Please note that all values here are machine-learned estimates of the indicated method's results, not actual calculations or measurements. Some random noise has been added.

In the surrogate r2SCAN description of B occupying one Si site at the Ag3Sb/Si(111) interface (remark: an idealized interface), the dopant segregation energy (best interface site relative to the semiconductor interior, negative if the interface is preferred) is -0.4 eV.
Surrogate r2SCAN puts the best-site segregation energy (interface minus semiconductor interior) for a single B interstitial at the junction of PdCu3 and Si(111) (remark: an idealized interface) at -3.0 eV.
Note on substitutional Te on the Si site where YGa6 meets Si(001) (remark: an idealized interface): segregation energy (minimum dopant energy over interface sites minus its energy within the semiconductor) with surrogate r2SCAN is -2.1 eV.
According to surrogate r2SCAN, the dopant segregation energy for the TaSi2/Ge(110) heterointerface hosting a substitutional B atom (remark: an idealized interface) equals -0.1 eV.
If surrogate r2SCAN is used for a single Au interstitial at the interface between amorphous Y0.9Hf0.1O1.55 and SiGe3(001) (remark: an idealized interface; a learned potential made the glass), the resulting segregation energy per dopant atom is -2.2 eV.
The predicted minimum segregation energy (interface minus semiconductor interior, at the most favourable site) for the S interstitial at the interface that Si(110) forms with Mg (hcp) (remark: an idealized interface), using surrogate r2SCAN, is -3.81 eV.
We consider one Te atom in place of a host Si atom located at the Si(111)/PdTe boundary (remark: an idealized interface), for which the surrogate r2SCAN interfacial segregation energy is about -1.4 eV.
In surrogate r2SCAN, the interface segregation energy (lowest-energy interface site minus semiconductor bulk site) associated with the Ru_i defect at the plane of contact between V2B3 and Si(001) (remark: an idealized interface) is -2.74 eV.
Our surrogate r2SCAN estimate of the interfacial segregation energy (energy at the preferred interface site, taking the semiconductor interior as zero) for the Cr interstitial where IrGe meets SiGe(110) (remark: an idealized interface) is about -1.9 eV.
The value we adopt for the surrogate r2SCAN energy of segregation (dopant at the optimal interface site minus dopant in the semiconductor) of the W/Si(110) heterointerface hosting interstitial Pd (remark: an idealized interface) is -2.0 eV.
Based on surrogate r2SCAN, the energy of segregation (dopant at the optimal interface site minus dopant in the semiconductor) for a single N interstitial at the interface between Yb and Si(111) (remark: an idealized interface) is estimated at -2.5 eV.
For reference, the surrogate r2SCAN interfacial dopant segregation energy for an interface between amorphous In0.8Nb0.2O1.7 and Si(001) containing Be substituting for Si (remark: an idealized interface; a learned potential made the glass) is -2.0 eV.
Density functional theory with surrogate r2SCAN puts the dopant segregation energy (best interface site relative to the semiconductor interior, negative if the interface is preferred) for Be occupying one Si site at the interface of Co on SiGe(110) (remark: an idealized interface) at -1.18 eV.
System: the Na interstitial at the buried interface of amorphous Al0.6Hf0.4O1.7-covered SiGe(001) (remark: an idealized interface; a learned potential made the glass); functional: surrogate r2SCAN; segregation energy (final minus initial energy as the dopant leaves the semiconductor interior for the best interface site): -2.77 eV.
We consider one S atom in place of a host Si atom in the interfacial region of Ni3Ge/Si(111) (remark: an idealized interface), for which the surrogate r2SCAN solute segregation energy (energy with the dopant at its preferred interface site less that with it in the semiconductor) is -1.61 eV.
Entry for Na at an interstitial site at the LaB6/Si(111) interface (remark: an idealized interface): surrogate r2SCAN segregation energy (dopant energy at the best interface site minus that inside the semiconductor) = -0.48 eV.
Evaluating the dopant segregation energy (best interface site relative to the semiconductor interior, negative if the interface is preferred) for an interface between Pt (fcc) and Ge(111) containing the C-on-Ge substitution (remark: an idealized interface) with surrogate r2SCAN gives -1.0 eV.
This section concerns Cu at an interstitial site at the buried interface of amorphous Y0.8Ta0.2O1.7-covered SiGe3(001) (remark: an idealized interface; a learned potential made the glass), whose interfacial segregation energy in surrogate r2SCAN is -0.7 eV.
